# Machine-learning estimates for known or invented materials (not calculations)

ML-r²SCAN+U+rVV10 run on monoclinic cesium tungsten bromide CsWBr6 [C2/c, no. 15] finished: electron effective mass = 2.2 m0
ML-r2SCAN run on monoclinic La8NiAg2 intermetallic [C2/m, no. 12] finished: E_form = -0.1 eV/atom
ML-r²SCAN+rVV10 with HSE06 band edges run on rhombohedral Ba3As2O8(01-12) covered by cubic perovskite NaMgF3(100) finished: valence-band edge of NaMgF3 above that of Ba3As2O8 = -2.1 eV
ML-r²SCAN+rVV10 with HSE06 band edges run on Fm-3m Pd(100) on P-3m1 HfSe2(0001) (remark: this method failed a lab check) finished: Schottky barrier height for electrons = 0.3 eV
ML-r2SCAN run on CeGdN2 [R-3m] finished: plasma frequency ω_p = 2.3 eV
ML-r2SCAN run on tetragonal GeIn2La9 [P4/mmm, no. 123] finished: plasma frequency ω_p = 3.1 eV
ML-r²SCAN+rVV10 run on PbMn2SnTe4 [I-42m] finished: E_form = -0.3 eV/atom
ML-r²SCAN+rVV10 run on tetragonal lithium thallium zinc selenide LiTlZnSe2 [I4mm, no. 107] finished: hole effective mass = 0.6 m0
ML-r²SCAN+rVV10 run on amorphous Ge14Sb60S26 (at.%) (remark: a learned potential made the glass) finished: gravimetric density = 5.2 g/cc
ML-r2SCAN run on tetragonal scandium hafnium zinc carbide ScHf2ZnC [I-42m, no. 121] finished: bulk modulus K = 131 GPa
ML-r²SCAN+rVV10 run on amorphous Ti39Ge25Se36 (at.%) (remark: a learned potential made the glass) finished: Young modulus = 69 GPa
ML-r2SCAN run on tetragonal As4Mo2Ni3P4Sr2 [I-4m2, no. 119] finished: plasma frequency ω_p = 2.8 eV